Surrogate-model predictions

Formula  Method  Remark  Interfacial work of separation [J m-2]
KSnAs(101̄0) grown on copper indium telluride (001)  estimated r²SCAN+rVV10  -  0.8
tetragonal molybdenum dioxide (100) grown on titanium dioxide (110) (P4₂/mnm)  estimated r²SCAN+rVV10  this method failed a lab check: work of separation  1.2